These calculated values have been blurred a little, so none is exact

HfO2 (space group Pca21), La on Hf's site next to Y on Hf's site
functional: approximate HSE06
remark: the host may rearrange around La_Hf–Y_Hf(+2); the host may rearrange around La_Hf–Y_Hf(+1)
transition level ε(+2/+1) measured from the VBM: 0.65 eV

gallium nitride, Cd$_{Ga}$–Mg$_{Ga}$ pair
functional: approximate HSE06
transition level ε(-1/-2) measured from the VBM: 1.43 eV